## a-Hf0.8Sc0.2O1.9 on a GaN substrate
ML-r2SCAN with hybrid band edges results
remark: a learned potential made the glass; this method failed a lab check
electron barrier: 1.86 eV

## a-Mg0.7Sc0.3O1.15 on an InP substrate
ML-r2SCAN with hybrid band edges results
remark: a learned potential made the glass; this method failed a lab check
electron barrier: 2.38 eV

## a-Ti2Y2O7 on a 1L WSe2 substrate
ML-r2SCAN with hybrid band edges results
remark: a learned potential made the glass; this method failed a lab check
electron barrier: 1.28 eV

## a-AlTaO4 on a 1L WSe2 substrate
ML-r2SCAN with hybrid band edges results
remark: a learned potential made the glass; this method failed a lab check
electron barrier: 0.73 eV

## a-Ti0.6Pr0.4O1.8 on a GaN substrate
ML-r2SCAN with hybrid band edges results
remark: a learned potential made the glass; this method failed a lab check; 4f levels left out
electron barrier: 1.13 eV

## amorphous P0.9Y0.1O2.4 on GaN
ML-r2SCAN with hybrid band edges results
remark: a learned potential made the glass; this method failed a lab check
electron barrier: 4.85 eV

## a-Sc0.8Sn0.2O1.6 on a GaN substrate
ML-r2SCAN with hybrid band edges results
remark: a learned potential made the glass; this method failed a lab check
electron barrier: 0.94 eV

## a-Si0.6La0.4O1.8 on a 1L WSe2 substrate
ML-r2SCAN with hybrid band edges results
remark: a learned potential made the glass; this method failed a lab check
electron barrier: 2.39 eV

## a-Sm0.6Hf0.4O1.7 on a 4H-SiC substrate
ML-r2SCAN with hybrid band edges results
remark: a learned potential made the glass; this method failed a lab check; 4f levels left out
electron barrier: 0.23 eV

## amorphous Zr0.9Si0.1O2 on Si3Ge
ML-r2SCAN with hybrid band edges results
remark: a learned potential made the glass; this method failed a lab check
electron barrier: 1.44 eV

## a-Al0.9Pr0.1O1.5 on a 4H-SiC substrate
ML-r2SCAN with hybrid band edges results
remark: a learned potential made the glass; this method failed a lab check; 4f levels left out
electron barrier: 1.02 eV

## a-Y0.7Mg0.3O1.35 on a Si3Ge substrate
ML-r2SCAN with hybrid band edges results
remark: a learned potential made the glass; this method failed a lab check
electron barrier: 1.91 eV

## a-La0.6Hf0.4O1.46N0.16 on a GaAs substrate
ML-r2SCAN with hybrid band edges results
remark: a learned potential made the glass; this method failed a lab check
electron barrier: 1.91 eV

## amorphous Si0.8Sc0.2O1.9 on monolayer MoSe2
ML-r2SCAN with hybrid band edges results
remark: a learned potential made the glass; this method failed a lab check
electron barrier: 2.47 eV

## a-In0.8Ga0.2O1.5 on a 4H-SiC substrate
ML-r2SCAN with hybrid band edges results
remark: a learned potential made the glass; this method failed a lab check
electron barrier: -1.85 eV

## a-Y2O3 on an InAlAs2 substrate
ML-r2SCAN with hybrid band edges results
remark: a learned potential made the glass; this method failed a lab check
electron barrier: 1.57 eV